Estimates for ideal, clean interfaces

Q: What does ML-estimated r²SCAN+rVV10 give for P4132 Ta3Al2C(110) on Pm-3m RbGeI3(110) (remark: this method failed a lab check: work of separation)?
A: The work of separation is 1.5 J/m².

Q: What does ML-estimated r²SCAN+rVV10 give for WC (10-10) deposited on BaPd (010)?
A: The work of separation is 2 J/m².

Task: estimate the ML-estimated r²SCAN+rVV10 result for Li (110)/Fe2P-structured Pd2Si (11−21) (remark: this method has passed no lab check, and failed one on pairs that react).
Answer: work of separation 2.3 J/m²

Q: What does ML-estimated r²SCAN+rVV10 give for Bi (0001)/fluorite-structured CdF2 (111) (remark: this method failed a lab check: a work of adhesion's change between two substrates)?
A: The work of separation is 0.4 J/m².

Q: What does ML-estimated r²SCAN+rVV10 give for WN (0001) deposited on CsS (010) (remark: this method failed a lab check: work of separation)?
A: The work of separation is 1.7 J/m².

Q: What does ML-estimated r²SCAN+rVV10 give for Al (100) deposited on Mn2Au (110)?
A: The work of separation is 2.7 J/m².

Task: estimate the ML-estimated r²SCAN+rVV10 result for SrSn2As2 (0001) deposited on MgS (100) (remark: this method failed a lab check: work of separation).
Answer: work of separation 0.4 J/m²

Task: estimate the ML-estimated r²SCAN+rVV10 result for Ru (10-10) deposited on KLaO2 (0001) (remark: this method failed a lab check: work of separation).
Answer: work of separation 0.6 J/m²

Q: What does ML-estimated r²SCAN+rVV10 give for NiSb (10-11) deposited on PbTe (110) (remark: this method failed a lab check: work of separation)?
A: The work of separation is 1.2 J/m².

Q: What does ML-estimated r²SCAN+rVV10 give for Ibam SiS2(100) on P63/mmc K3P(10-10)?
A: The work of separation is 0.3 J/m².

Task: estimate the ML-estimated r²SCAN+rVV10 result for FePd (001) deposited on FeSn (10-10).
Answer: work of separation 3.4 J/m²

Task: estimate the ML-estimated r²SCAN+rVV10 result for I4/mcm Ir3Si(110) on Pm-3m SrTiO3(110) (remark: this method failed a lab check: work of separation).
Answer: work of separation 1.6 J/m²

Q: What does ML-estimated r²SCAN+rVV10 give for Pnma TiSi(110) on P6/mmm TaB2(10-12)?
A: The work of separation is 3.1 J/m².

Task: estimate the ML-estimated r²SCAN+rVV10 result for Im-3m Ta(110) on Fm-3m Ir(111).
Answer: work of separation 6.3 J/m²

Task: estimate the ML-estimated r²SCAN+rVV10 result for Fm-3m ZrB12(100) on Fd-3m LaRu2(100).
Answer: work of separation 3.9 J/m²

Task: estimate the ML-estimated r²SCAN+rVV10 result for LiC (101) deposited on MgSiN2 (100).
Answer: work of separation 1.4 J/m²